Machine-learning estimates, not calculations

At the ML-predicted HSE06 level, the Cl_Si-H_i pair in 3C-SiC shows a binding energy associated with Cl_Si(0) + H_i(+1) → Cl_Si–H_i(+1) of 2.17 eV.
At the ML-HSE06 level, the Br_O-N_O complex in monoclinic HfO2 [P21/c] (remark: shallow levels aren't counted) shows a transition level above valence band (+4/+3) of 1.13 eV.